Properties predicted by machine learning for known or invented materials

Crystal, Functional, Remark, Result
"cubic Si (110) covered by cubic YN (100), lattice match 4", ML-r²SCAN+rVV10 with HSE06 band edges, -, ΔEv (YN relative to Si) -0.6 eV
Fm-3m SrS(100) on Pnma YF3(111), ML-r²SCAN+rVV10 with HSE06 band edges, -, ΔEv (SrS relative to YF₃) 5.0 eV
tetragonal Cu₂ZnSnS₄ (100) covered by cubic SrF₂ (110), ML-r²SCAN+rVV10 with HSE06 band edges, -, ΔEv (SrF₂ relative to Cu₂ZnSnS₄) -2.5 eV
Fm-3m NaBr(100) on Pnma CaZrO3(010), ML-r²SCAN+rVV10 with HSE06 band edges, -, ΔEv (NaBr relative to CaZrO₃) 0.5 eV
monoclinic InTaO₄ (010) covered by orthorhombic MgGeN₂ (010), ML-r²SCAN+rVV10 with HSE06 band edges, -, ΔEv (MgGeN₂ relative to InTaO₄) 1.5 eV
P41212 TeO2(100) on P-1 In4Sn3O12(001), ML-r²SCAN+rVV10 with HSE06 band edges, -, ΔEv (TeO₂ relative to In₄Sn₃O₁₂) 1.1 eV
"R-3m RbHoS2(10-14) on I-42m Cu2CdGeSe4(001), fit 2", ML-r²SCAN+rVV10 with HSE06 band edges, 4f levels left out, ΔEv (RbHoS₂ relative to Cu₂CdGeSe₄) -0.9 eV
orthorhombic Bi₂TeO₆ (010) covered by rhombohedral TeO₃ (01-12), ML-r²SCAN+rVV10 with HSE06 band edges, -, ΔEv (TeO₃ relative to Bi₂TeO₆) -1.1 eV
cubic ZnAl₂O₄ (110) covered by orthorhombic TcP₃ (100), ML-r²SCAN+rVV10 with HSE06 band edges, -, ΔEv (TcP₃ relative to ZnAl₂O₄) 2.9 eV
"Pbcm CaNb2O4(010) on R-3m RbPrSe2(10-14), fit 2", ML-r²SCAN+rVV10 with HSE06 band edges, 4f levels left out, ΔEv (CaNb₂O₄ relative to RbPrSe₂) 2.3 eV
cubic ScAuSn (100) covered by cubic AlAs (100), ML-r²SCAN+rVV10 with HSE06 band edges, -, ΔEv (AlAs relative to ScAuSn) -1.3 eV
tetragonal NiF₂ (100) covered by orthorhombic Ge₂ON₂ (100), ML-r²SCAN+rVV10 with HSE06 band edges, -, ΔEv (Ge₂ON₂ relative to NiF₂) 0.5 eV
trigonal La₂O₂Se (01-11) covered by rhombohedral KErS₂ (10-14), ML-r²SCAN+rVV10 with HSE06 band edges, 4f levels left out, ΔEv (KErS₂ relative to La₂O₂Se) -0.1 eV
"cubic Cu₃VS₄ (110) covered by tetragonal TaBO₄ (100), lattice match 2", ML-r²SCAN+rVV10 with HSE06 band edges, -, ΔEv (TaBO₄ relative to Cu₃VS₄) -3.3 eV
rhombohedral Al₄C₃ (0001) covered by cubic ZnSe (111)A, ML-r²SCAN+rVV10 with HSE06 band edges, -, ΔEv (ZnSe relative to Al₄C₃) -0.2 eV
"orthorhombic Sc₂Se₃ (001) covered by rhombohedral Ba₃W₂O₉ (01-12), lattice match 2", ML-r²SCAN+rVV10 with HSE06 band edges, -, ΔEv (Ba₃W₂O₉ relative to Sc₂Se₃) -3.1 eV
tetragonal BaTiO₃ (110) covered by cubic K₂PdCl₆ (110), ML-r²SCAN+rVV10 with HSE06 band edges, -, ΔEv (K₂PdCl₆ relative to BaTiO₃) -1.2 eV
monoclinic XeF₄ (10-2) covered by cubic InP (110), ML-r²SCAN+rVV10 with HSE06 band edges, -, ΔEv (InP relative to XeF₄) 1.7 eV
F-43m ZnSe(110) on F-43m AlSb(110), ML-r²SCAN+rVV10 with HSE06 band edges, -, ΔEv (ZnSe relative to AlSb) -1.2 eV
cubic Ge (110) covered by rhombohedral NiCl₂ (0001), ML-r²SCAN+rVV10 with HSE06 band edges, -, ΔEv (NiCl₂ relative to Ge) -3.2 eV
"WBSb (110) [F-43m] covered by hexagonal WSe₂ (0001), lattice match 2", ML-r²SCAN+rVV10 with HSE06 band edges, -, ΔEv (WSe₂ relative to WBSb) -0.4 eV
cubic Si (100) covered by tetragonal CsAuCl₃ (112), ML-r²SCAN+rVV10 with HSE06 band edges, -, ΔEv (CsAuCl₃ relative to Si) -0.3 eV
"orthorhombic CdP₂ (010) covered by orthorhombic LaGaO₃ (110), lattice match 3", ML-r²SCAN+rVV10 with HSE06 band edges, -, ΔEv (LaGaO₃ relative to CdP₂) -2.8 eV
P-4m2 HgCdTe2(100) [zincblende (110)] on Fm-3m PbSe(111), ML-r²SCAN+rVV10 with HSE06 band edges, -, ΔEv (HgCdTe₂ relative to PbSe) -0.6 eV